Estimates, from a fitted model

# ML-estimated refractive index n; ML-estimated band-gap energy [eV]
Rb<sub>3</sub>NaFeCl<sub>6</sub>: 1.6 3.19
K<sub>2</sub>Sr<sub>2</sub>Se<sub>3</sub>O<sub>12</sub>: 1.6 4.72
BaCl<sub>0.95</sub>Mo<sub>0.05</sub>F: 1.6 4.63
SrH<sub>2</sub>CIO<sub>3</sub>: 1.8 4.03
orthorhombic SrZrF<sub>6</sub> (space group #67): 1.5 8.57
TiSO: 3.2 1.18
Cu<sub>4</sub>Sn<sub>3</sub>As<sub>2</sub>O<sub>12</sub>: 2.1 2.32
F<sub>2</sub>: 1.4 6.13